Estimates, from a fitted model

For each compound: ML-estimated volume per atom [Å³]; ML-estimated enthalpy of formation ΔH_f [eV per atom]
RbSrZn4Fe2As5 | 21, -0.51
Fe₄La₁₁Ge₆ | 26, -0.60
Ga5S5Br | 23, -0.98
EuP₂BrO₉ | 14.0, -2.06
NiTaScO₅ | 11.3, -2.91
Ti₁₈KC₁₄O₄₀ | 11.7, -2.38
CuLa₂KSe₄ | 28, -1.78
Hf₀.₂₉Zr₀.₇₁SiO₄ | 11.0, -3.54
CN₂Se₂S₂Rb₃F₃ | 23, -1.11
HoKGeO₃ | 16.9, -2.58
Yb2ZnGa2Sn2 | 23, -0.52
Y₃Se₄Cl | 25, -2.19
Pb₄Ru₂Nd | 23, -0.22
Sb₂CS₃Cl₁₁O | 27, -0.57
In₃Mn₂Si₃O₁₂ (Ia-3d, #230) | 11.2, -2.50
SrBH₅ | 10.5, -0.45
InSe₀.₉₂S₀.₀₈ | 28, -0.61
KNdH₄P₂O₉ | 11.7, -2.31
Cd₁₀As₇HO₂₈ | 13.3, -1.52
ordered Rb₁.₅Na₀.₅WO₄ | 18.5, -2.33
GaH₆CAsS₅F | 15.8, -0.40
Eu₂CoS₂O₁₄Te₂ | 13.6, -1.97
V₃H₆In₀.₁C₄.₉NO₇ | 11.2, -1.08
CuVSe₂S₇ | 23, -0.34